Approximate values from a learned model for real and hypothetical materials (not first-principles results):

ML-r²SCAN predicts that Zn4AgPt6Rh8 (I4/mmm) has a Fermi velocity v_F (rms) of 3.29 ×10⁵ m/s.
ML-r²SCAN gives CaLa3In4Sn3Pt (C2/m) a ρλ along the worst axis of 39.1 ×10⁻¹⁶ Ω m².